Values estimated by a neural network for possibly hypothetical materials (not first-principles results):

With ML-r2SCAN+rVV10, we obtain for Pd₂Hg₂Sn₂ZnSe₉ (I-4m2) a lowest plasmon of 15.9 eV.
With ML-r2SCAN meta-GGA, we obtain for the Zr-In-Bi-Au compound Zr₄In₃BiAu₂ (C2/m) a lowest plasmon of 13.7 eV.
With ML-r2SCAN meta-GGA, we obtain for terbium iron germanide (TbFe₄Ge₂) (Pnnm) a lowest plasmon of 17.2 eV.
Calculations on the Al-W-Pd compound AlWPd₆ (P4/mmm) with ML-r2SCAN meta-GGA yield a lowest plasmon of 15.8 eV.